Q: What does ML-r²SCAN with HSE06's shift give for amorphous Ga2O3-WO3 (molar ratio 92.3:7.7) (remark: a learned potential made the glass; this method failed a lab check)?
A: The predicted Eg (Tauc) is 3.63 eV.